Estimates, from a fitted model

# ML-estimated volume per atom [Å³]; ML-estimated formation enthalpy [eV/atom]; ML-estimated bulk modulus K [GPa]; ML-estimated room-temperature thermal conductivity [W m⁻¹ K⁻¹]
MnLi6Br8 is 22.6, -1.7, 25.9, 0.91
Ag3SeS3Cl is 22.8, -0.22, 34.9, 0.269
Na2TiH6O6 is 9.41, -1.7, 37.3, 1.83
AgRbS is 27.3, -0.79, 25.9, 0.81
KEuSi2O6 (C2/c) is 14.04, -3.2, 73, 4.14
Sr2Ga10O17 is 13.83, -2.4, 111, 4.19
LaC8N2F3 is 14.47, -0.68, 24.8, 3.57
monoclinic V4Bi2SrRb2O15 (P21/c) is 16.48, -2.3, 43.8, 1.08